K₄HgAs₂ (space group R3̄m), Hg-on-As antisite (Hg_As), growth conditions giving the lowest defect formation energy by ML-r2SCAN+rVV10 with HSE06 band edges (remark: further charges may be stable) => defect formation energy with E_F halfway between the VBM and CBM 0.86 eV
SrLa₂Al₂TiO₉ (space group P3c1), Ag interstitial (Agᵢ) by an ML model of the study of a defect (r2SCAN, against HSE06's band edges) (remark: further charges may be stable) => mid-gap defect formation energy in the most favourable chemical-potential limit 7.00 eV
thoreaulite (SnTa₂O₆), substitutional Ti impurity at the Ta site (Ti_Ta), growth conditions giving the lowest defect formation energy by ML-r2SCAN with HSE06 band edges (remark: further charges may be stable) => defect formation energy with E_F halfway between the VBM and CBM 0.07 eV
AgVO₃·H₂O (space group Pnma), substitutional Ga impurity at the vanadium site (Ga_V), growth conditions giving the lowest defect formation energy by ML-r2SCAN+rVV10 with HSE06 band edges (remark: further charges may be stable) => defect formation energy with E_F halfway between the VBM and CBM 2.49 eV
AgIn₃As₂Te₂ (space group P4̄m2), H interstitial (Hᵢ) by an ML model of the study of a defect (r2SCAN+rVV10, against HSE06's band edges) (remark: further charges may be stable) => mid-gap defect formation energy in the most favourable chemical-potential limit 1.41 eV
nordenskiöldine (CaSn(BO₃)₂), substitutional F impurity at the O site (F_O), growth conditions giving the lowest defect formation energy by ML-r2SCAN with HSE06 band edges (remark: further charges may be stable) => defect formation energy with E_F halfway between the VBM and CBM 0.87 eV
La4Si2O7S3 (space group P21/c), Si vacancy, in the growth that favours it most by ML-r2SCAN with HSE06 band edges (remark: further charges may be stable) => defect formation energy with E_F halfway between the VBM and CBM 2.55 eV
TiO₂ (space group P3₁21), Li interstitial (Liᵢ), growth conditions giving the lowest defect formation energy by ML-r2SCAN with HSE06 band edges (remark: further charges may be stable) => defect formation energy with E_F halfway between the VBM and CBM -1.13 eV